These calculated values have been blurred a little, so none is exact.

Estimated energy of the lowest-lying structure found with net charge +2 and pair distance 4.9 Å, referenced to the closest pair for the F-F pair (FO–FO) in antiferrodistortive O3SrTi (remark: sensitive to the host's soft mode; the perfect host can distort, which the reference lacks) (approximate r2SCAN): about -0.16 eV.
Result for monolayer PtTe2 on Nb2CS2, approximate r2SCAN+rVV10 level, Wad (unrelaxed): 0.3 J/m2.
The approximate r2SCAN segregation energy from bulk Si for Tl in place of Ge or Si at the interface of Si on Si0.75Ge0.25(001) (1.66×10¹⁴ per cm²) (remark: the alloy is an ordered stand-in) is -0.21 eV.
[approximate r2SCAN] The highest transition-state energy among solute hops for diffusion of Al-site Si via Al vacancies in Al2O3 (C2/m, θ-phase, q=-2) is 3.02 eV.
We consider diffusion of interstitial Zr in MoS2 (P6_3/mmc, bulk 2H, q=0) (remark: In r2SCAN a form with the displaced host atom further from the guest, or the host further rearranged, lies up to 0.3 eV below the lowest compact form), for which the approximate HSE06 ΔEm for migration in the (0 0 1) plane is 1.3 eV.
At the approximate r2SCAN level, the bulk-to-interface segregation energy ΔE_seg (Si0.75Ge0.25 bulk reference) for As in place of Ge or Si at the interface of Si0.75Ge0.25 on Si(110) (1.19×10¹⁴ per cm²) (remark: the alloy is an ordered stand-in) is about -0.05 eV.
The predicted binding energy (positive means attraction) for neutral pair from neutral constituents for Sc on Ga's site next to interstitial Ga in wurtzite GaN (P63mc) (remark: the host may rearrange around Sc_Ga–Ga_i(0)), using approximate HSE06, is about 0.5 eV.
We consider Fm-3m Fe3Si(111) on R-3m Bi2Te3(0001) (remark: this method failed a lab check: a barrier's change between two metals on one substrate), for which the approximate r2SCAN+rVV10 with HSE06 band edges hole Schottky barrier is about 1.00 eV.
In approximate HSE06, the binding energy (positive means attraction) for Fermi level in the middle of the gap associated with the C-Zr pair (CO–ZrGa) in β-Ga2O3 is -1.18 eV.
In the approximate r2SCAN+rVV10 description of the Bi3Se4(0001)/rhombohedral MoS2(0001) interface (remark: this method failed a lab check: work of separation), the W_sep is 0.0 J/m2.
Approximate r2SCAN puts the W_sep (unrelaxed) for the interface between crystalline Pt3Ti and a-ZrO2, with 7 interfacial O atoms per nm² (remark: a learned potential made the glass) at 3.99 J/m2.
The approximate PBE0 functional places the binding energy (positive means attraction) for (Ca_{Hf}-S_{O})⁰ from Ca_{Hf}²⁻ + S_{O}²⁺ for the Ca-S pair (CaHf–SO) in baddeleyite-type HfO2 at 1.86 eV.
For diffusion of Ir-site Ti via Ir vacancies in Ir (Fm-3m, fcc), the binding energy between a solute atom and a vacancy (positive if favourable) at the approximate r2SCAN level of theory is about -0.14 eV.
For Se for Ge in plane 1 (site 7, with 3 Ti, 2 Ge and 1 Si as neighbours) at a contact of amorphous Ti0.50(Si,Ge)0.50 on Si0.5Ge0.5, wide sample 3, the segregation energy relative to the bulk expected from approximate HSE06 with spin–orbit coupling is -1.86 eV.
[approximate r2SCAN+rVV10] The Wad (unrelaxed) for the Mo(100)–monolayer PbI2 interface (remark: the sheet didn't stay whole) is 2.0 J/m2.
Going by approximate r2SCAN+rVV10, the Wad (unrelaxed) for monolayer MoS2 on PdBi2 should be about 0.80 J/m2.
For the energy of the lowest-lying structure found with net charge 0 and pair distance 3.89 Å, referenced to the closest pair of Ge on Si's site next to Hf on Si's site in beta-Si3N4 (P63/m), approximate r2SCAN yields about -0.2 eV.
For Sc5Si3 on Si(001) (remark: this method failed its lab check), we find the approximate r2SCAN with HSE06 band edges hole Schottky barrier to be 1.10 eV.
